Approximate values from a learned model for materials that may not exist

[ML-r2SCAN+rVV10 with HSE06 band edges] CuPd(110)/yttrium phosphate (100) interface: barrier height ΦBn = 4.00 eV
[ML-r2SCAN+rVV10 with HSE06 band edges] cobalt aluminide (110)/lanthanum gallate (120) interface: barrier height ΦBn = 2.23 eV
[ML-r2SCAN+rVV10 with HSE06 band edges] molybdenum(110)/gallium phosphate (01−12) interface: barrier height ΦBn = 2.47 eV
[ML-r2SCAN+rVV10 with HSE06 band edges] Pt3Sn(111)/Al2SiO5(001) interface: barrier height ΦBn = 4.13 eV
[ML-r2SCAN+rVV10 with HSE06 band edges] Pb(001) on CdF2(111) (fluorite structure): barrier height ΦBn = 0.20 eV
[ML-r2SCAN+rVV10 with HSE06 band edges] Al3Sc(111) on In2O3(110) (bixbyite structure): barrier height ΦBn = -0.51 eV
[ML-r2SCAN+rVV10 with HSE06 band edges] nickel(001)/magnesium orthosilicate (100) interface: barrier height ΦBn = 3.33 eV
[ML-r2SCAN+rVV10 with HSE06 band edges] molybdenum(110)/sodium fluoride (001) interface: barrier height ΦBn = 3.29 eV
[ML-r2SCAN+rVV10 with HSE06 band edges] RuAl(110) on Sr-ended SrSnO3(010) (orthorhombic perovskite structure): barrier height ΦBn = 0.20 eV
[ML-r2SCAN+rVV10 with HSE06 band edges] Cr(110) on BeO(10−10) (wurtzite structure): barrier height ΦBn = 4.99 eV
[ML-r2SCAN+rVV10 with HSE06 band edges] tin(100)/Si-terminated lanthanum oxyorthosilicate (010) interface: barrier height ΦBn = 2.24 eV
[ML-r2SCAN+rVV10 with HSE06 band edges] scandium trialuminide (111)/magnesium carbonate (10−14) interface: barrier height ΦBn = 2.23 eV
[ML-r2SCAN+rVV10 with HSE06 band edges] Cu3Au(111)/Sr-terminated strontium stannate (010) interface: barrier height ΦBn = 0.77 eV
[ML-r2SCAN+rVV10 with HSE06 band edges] copper(001)/antimony trioxide (100) interface: barrier height ΦBn = 1.06 eV
[ML-r2SCAN+rVV10 with HSE06 band edges] potassium(110)/lead tungstate (101) interface: barrier height ΦBn = 0.59 eV
[ML-r2SCAN+rVV10 with HSE06 band edges] platinum(001)/scandium oxide (110) interface: barrier height ΦBn = 3.01 eV